Machine-learning estimates, not calculations

ML-predicted HSE06 predicts that C at an O site paired with a F atom at an interstitial site in HfZrO4 (Pc) (an ordered alloy) has a binding energy (positive if they attract) (Fermi level at the host's own trapped hole's level) of -1.8 eV.
ML-estimated HSE06 gives substitutional Fe on the Hf sublattice next to P on the O site in ferroelectric orthorhombic HfO2 a binding energy of the neutral pair of 2.74 eV.
ML-predicted HSE06 gives a single Mn atom replacing Si directly beside the Li_i defect in diamond cubic Si a binding energy (positive if they attract) (between neutral defects) of 0.92 eV.
estimated HSE06 predicts that one Sn atom in place of a host Zn atom adjacent to Nb substituting for Zn in zincite (ZnO) has an energy lowering upon pairing, Nb_Zn(+3) + Sn_Zn(+2) → Nb_Zn–Sn_Zn(+5) of -2.17 eV.
ML-HSE06 predicts that W at a site normally held by Zr paired with one Sn atom in place of a host Zr atom at nearest-neighbour distance in monoclinic ZrO2 (P21/c) has a binding energy associated with Sn_Zr(-2) + W_Zr(-1) → Sn_Zr–W_Zr(-3) of -0.25 eV.
ML-predicted HSE06 predicts that B substituting for La as a nearest neighbour of an extra Li atom between lattice sites in rhombohedral LaAlO3 has an energy lowering upon pairing, B_La(-3) + Li_i(+1) → B_La–Li_i(-2) of 1.65 eV.
estimated HSE06 gives the Ca_Ce-Si_O pair in ceria (CeO2) (Fm-3m) a pair binding energy (Ca_Ce(-2) + Si_O(0) → Ca_Ce–Si_O(-2)) of 0.67 eV.
surrogate HSE06 gives substitutional K on the Zn sublattice paired with substitutional Zn on the Ga sublattice in crystalline InGaZnO4, with Ga and Zn ordered in rows a binding energy at E_F = mid-gap of -0.38 eV.
ML-estimated HSE06 predicts that the Li_Si substitutional defect next to substitutional Ti on the Si site in β-Si3N4 has a binding energy for Li_Si(-2) + Ti_Si(0) → Li_Si–Ti_Si(-2) of 0.38 eV.
ML-estimated HSE06 predicts that substitutional Fe on the Al site with Ni occupying one Al site as its nearest neighbour in wurtzite AlN (P63mc) has a binding energy associated with Fe_Al(-1) + Ni_Al(-1) → Fe_Al–Ni_Al(-2) of -0.34 eV.
ML-HSE06 gives a complex of Te replacing an O atom and a Li atom at an interstitial site in bixbyite Sc2O3 a charge-conserving binding energy for Te_O(0) + Li_i(+1) → Te_O–Li_i(+1) of 0.34 eV.
estimated HSE06 hybrid DFT predicts that a complex of a Ga substitutional and a vanadium interstitial in C (Fd-3m) has a binding energy (positive if they attract) (Ga_C(-1) + vanadium_i(0) → Ga_C–vanadium_i(-1)) of 1.14 eV.
ML-predicted HSE06 predicts that the B_Si-F_i pair in zircon-type HfSiO4 has a binding energy of the pair in charge state -1 of 0.77 eV.
estimated HSE06 gives C on Ga's site next to Te on O's site in β-Ga2O3 a complex binding energy, C_Ga(+2) + Te_O(+4) → C_Ga–Te_O(+6) of 0.47 eV.
ML-estimated HSE06 gives a complex of the K_i defect and Cd at a site normally held by Al at nearest-neighbour separation in θ-Al2O3 a binding energy (positive if they attract) (Cd_Al(-1) + K_i(-1) → Cd_Al–K_i(-2)) of 0.52 eV.
ML-estimated HSE06 gives a P_C substitution beside substitutional In on the C sublattice in 4H-SiC a binding energy at E_F = mid-gap of 0.25 eV.
ML-HSE06 predicts that the 1NN complex of Mn at a site normally held by Ga with the Mn_Ga substitutional defect in wurtzite GaN has a neutral complex dissociation energy of 0.56 eV.
surrogate HSE06 gives the In-on-Sn substitution directly beside substitutional Si on the Sn site in rutile SnO2 a pair binding energy for a Fermi level at mid-gap of 0.2 eV.
surrogate HSE06 gives Fe on In's site next to interstitial Cu in bixbyite In2O3 a complex binding energy, Fe_In(0) + Cu_i(+2) → Fe_In–Cu_i(+2) of 0.55 eV.
estimated HSE06 predicts that a complex of Ba replacing a Ge atom and a Ge vacancy in quartz-type GeO2 has a complex binding energy with E_F at the host's own trapped hole's level of 3.5 eV.
ML-estimated HSE06 gives a nearest-neighbor pair of a Si atom occupying a P site and a Be atom occupying an In site in zinc-blende InP (F-43m) a charge-conserving binding energy for Be_In(-1) + Si_P(-1) + 2 h⁺ → Be_In–Si_P(0) of 0.35 eV.
ML-predicted HSE06 gives N occupying one P site in the first coordination shell of one In atom in place of a host Ga atom in zinc-blende GaP (F-43m) a neutral-state association energy of 0.25 eV.
ML-HSE06 predicts that an extra K atom between lattice sites in the first coordination shell of one Li atom in an interstitial position in h-BN (P63/mmc) has a binding energy for E_F pinned at the conduction band's bottom of 1.76 eV.
ML-predicted HSE06 gives the Al_Ga-Al_In complex in In0.5Ga0.5As, with In and Ga in alternate (001) planes (the real alloy is mostly random) a pair binding energy for a Fermi level at mid-gap of -0.02 eV.
surrogate HSE06 predicts that a complex of substitutional barium on the tungsten sublattice and cadmium substituting for tungsten in tungstenite (WS2) (P63/mmc) has a binding energy (positive if they attract) (Fermi level at the conduction band's bottom) of -1 eV.
ML-predicted HSE06 predicts that a nearest-neighbor pair of an extra, interstitial nickel atom and phosphorus substituting for oxygen in hexagonal La2O3 has a binding energy (positive if they attract) (P_O(-1) + Ni_i(-2) → P_O–Ni_i(-3)) of 0.55 eV.